Estimated by a model fitted to DFT

tugarinovite-structured WO2(100) with a La(111) overlayer was studied in surrogate r2SCAN+rVV10 (remark: this method has passed no lab check, and failed one on pairs that react), where its work of separation (WoS) equals 2.24 J/m².
P4/mbm Hf3Ge2(100) grown on Immm Nb3B4(001) was studied in surrogate r2SCAN+rVV10, where its work of interfacial separation equals 4.15 J/m².
Within surrogate r2SCAN+rVV10, P-62m TaN(10-11) grown on P63/mmc Hf2S(0001) is found to have a work of interfacial separation of 4.59 J/m².
TaN-terminated TaN(0001) (ε-TaN type) with a Rh(001) overlayer was studied in surrogate r2SCAN+rVV10 (remark: this method has passed no lab check, and failed one on pairs that react), where its work of separation (WoS) equals 3.25 J/m².